Rough figures, taken from calculations and perturbed at random

diamond cubic Si, Ga$_{\mathrm{Si}}$-In$_{\mathrm{Si}}$ associate; approximate DFT-HSE06; binding energy (positive if they attract) (Ga_Si(-1) + In_Si(0) + h⁺ → Ga_Si–In_Si(0)) 1.42 eV
monoclinic HfO$_2$ (P2$_1$/c), C$_{\mathrm{O}}$-H$_{\mathrm{i}}$ associate; approximate DFT-HSE06; transition level above valence band (+3/+1) 2.69 eV
α-Al$_2$O$_3$ (R$\bar{3}$c), F$_{\mathrm{O}}$-H$_{\mathrm{i}}$ associate; approximate DFT-HSE06; transition level below conduction band (+2/0) 3.48 eV
β-Ga$_2$O$_3$ (C2/m), C$_{\mathrm{O}}$-C$_{\mathrm{O}}$ associate; approximate DFT-HSE06; transition level above valence band (+1/-1) 2.69 eV
AlN (P63mc), Fe migration by the interstitial mechanism, wurtzite, charge 0, unpaired electrons: 2; approximate DFT-r2SCAN (remark: 2 of the search's elastic bands or relaxations gave no result, which could hide a lower path); migration barrier (within the (0 0 1) plane) 1.6 eV
h-BN (P63/mmc), B on N's site next to Mg on B's site; approximate DFT-HSE06 (remark: B_N–Mg_B(+3) may not be converged; B_N(+1) may not be converged); binding energy (positive if they attract) (B_N(+1) + Mg_B(+1) + h⁺ → B_N–Mg_B(+3)) 8.29 eV
wurtzite GaN (P6$_3$mc), Al$_{\mathrm{Ga}}$-N$_{\mathrm{i}}$ associate; approximate DFT-HSE06; transition level above valence band (+2/+1) -0.08 eV
ordered ferroelectric HfZrO$_4$ (Pc), migration of the zinc interstitial, neutral; approximate DFT-r2SCAN; migration barrier (along [1 0 0]) 1.66 eV
alpha-quartz SiO$_2$ (P3$_2$21), Al$_{\mathrm{Si}}$-Sn$_{\mathrm{Si}}$ associate; approximate DFT-HSE06; binding energy (positive if they attract) (between neutral defects) -0.07 eV
hexagonal La2O3 (P-3m1), Zr on La's site next to interstitial H; approximate DFT-HSE06 (remark: a level of Zr_La(0) may be missing); binding energy (positive if they attract) (between neutral defects) 3.16 eV
B4 ZnO, In$_{\mathrm{Zn}}$-V$_{\mathrm{Zn}}$ associate; approximate DFT-HSE06; binding energy (positive if they attract) (between neutral defects) 2.65 eV
Si$_2$N$_2$O (Cmc2$_1$), Al$_{\mathrm{Si}}$-O$_{\mathrm{N}}$ associate; approximate DFT-HSE06 (remark: the host may rearrange around Al_Si–O_N(-2)); transition level above valence band (0/-2) 5.66 eV
HfSiO4 (I41/amd), Al on Si's site next to N on O's site; approximate DFT-HSE06; binding energy (positive if they attract) (between neutral defects) 1.34 eV
cubic Y$_2$O$_3$, Al$_{\mathrm{Y}}$-F$_{\mathrm{O}}$ associate; approximate DFT-HSE06; transition level above valence band (+2/+1) 0.66 eV
4H-SiC (P6$_3$mc), migration of the ruthenium interstitial, neutral; approximate DFT-r2SCAN; migration barrier (within the (0 0 1) plane) 2.08 eV
anatase TiO$_2$ (I4$_1$/amd), migration of the calcium interstitial, +2 charge state; approximate DFT-r2SCAN; migration barrier (in all three dimensions) 0.32 eV